# Learned estimates of DFT results for possibly hypothetical materials (not calculations)

Task: estimate the ML-HSE06 result for Ti2Mn4Fe2S9 [Pmmn].
Answer: predicted E_gap 1.09 eV

Task: estimate the ML model of an optimally tuned hybrid with spin-orbit coupling result for SrAl12O19 [P63/mmc].
Answer: predicted E_gap 8.24 eV

Task: estimate the ML-QSGW result for tetragonal Ge1 Mg2 Na4 Pb1 Se8 [I-42m].
Answer: predicted E_gap 2.47 eV

Task: estimate the ML-HSE06 with spin-orbit coupling result for tetragonal Cu3 Ge3 Li6 S12 Se14 Sn2 [I-4].
Answer: predicted E_gap 0.28 eV

Task: estimate the ML-HSE06 result for monoclinic Ba2 Na3 Si6 U1 [C2/m].
Answer: predicted E_gap 0.04 eV

Task: estimate the ML-HSE06 result for rhombohedral Ca2 H1 N1 [R-3m].
Answer: predicted E_gap 2.91 eV

Task: estimate the ML-HSE06 result for monoclinic In2 Ni8 Sn1 [C2/m].
Answer: predicted E_gap 0.00 eV

Task: estimate the ML-HSE06 result for orthorhombic Nb2 O12 Si1 Sr1 Th2 [Pmn21].
Answer: predicted E_gap 4.99 eV